Estimated by a model fitted to DFT

LaGa$_{2}$ (0001) on ScPt$_{3}$ (111)
functional: ML-estimated r2SCAN+rVV10
interfacial work of separation: 3.2 J/m^2

Cu$_{3}$Ge (100) on HfTe$_{3}$ (001)
functional: ML-estimated r2SCAN+rVV10
interfacial work of separation: 0.8 J/m^2

AlInP$_{2}$ (100) [zincblende (110)] on Ag$_{2}$SeO$_{4}$ (011)
functional: ML-estimated r2SCAN+rVV10
interfacial work of separation: 1.7 J/m^2

monoclinic MoO$_{2}$ (100) on Zr (10-10)
functional: ML-estimated r2SCAN+rVV10
interfacial work of separation: 3.7 J/m^2

Sm (0001) on La$_{2}$BiO$_{2}$ (103)
functional: ML-estimated r2SCAN+rVV10
interfacial work of separation: 1.8 J/m^2

Fm-3m CeO2(110) on R-3m CaCN2(11-20)
functional: ML-estimated r2SCAN+rVV10
interfacial work of separation: 1 J/m^2

Ti$_{2}$O (0001) on perovskite CaSnO$_{3}$ (001)
functional: ML-estimated r2SCAN+rVV10
remark: this method failed a lab check: work of separation
interfacial work of separation: 5.5 J/m^2

Rh (110) on TaB$_{2}$ (0001)
functional: ML-estimated r2SCAN+rVV10
interfacial work of separation: 6.1 J/m^2

TiB (001) on NbAs (001)
functional: ML-estimated r2SCAN+rVV10
interfacial work of separation: 4.2 J/m^2

YB$_{6}$ (111) (calcium hexaboride structure) covered by Zn (0001)
functional: ML-estimated r2SCAN+rVV10
remark: this method has passed no lab check, and failed one on pairs that react
interfacial work of separation: 1 J/m^2

Cr$_{2}$AlC (0001) on TbZn (100)
functional: ML-estimated r2SCAN+rVV10
interfacial work of separation: 4 J/m^2

PtSe$_{2}$ (0001) on Os (0001)
functional: ML-estimated r2SCAN+rVV10
interfacial work of separation: 1.7 J/m^2

P-421m BaS3(100) on Fm-3m Na2S(111)
functional: ML-estimated r2SCAN+rVV10
interfacial work of separation: 0.3 J/m^2

BeSiN$_{2}$ (010) on La$_{2}$GeI$_{2}$ (0001)
functional: ML-estimated r2SCAN+rVV10
interfacial work of separation: 0.3 J/m^2

R-3c Ni3C(01-12) on P63/mcm Ta5N6(0001)
functional: ML-estimated r2SCAN+rVV10
interfacial work of separation: 4 J/m^2

R-3m RbTmS2(10-14) on C2/m ZnV2O6(201)
functional: ML-estimated r2SCAN+rVV10
interfacial work of separation: 0.9 J/m^2